Crystal; Symmetry; Functional; Remark; Result
interface of AlAs0.1875P0.625Sb0.1875 with Al0.1875Ga0.8125As0.875P0.125 on GaP(001); -; ML-HSE06+SOC; this method failed a lab check; valence band discontinuity ΔE_v (positive if higher in AlAs0.1875P0.625Sb0.1875) -0.25 eV
Ag2 Be1 O4 Ti1; I-4; ML-r²SCAN; -; ε(0) 12.2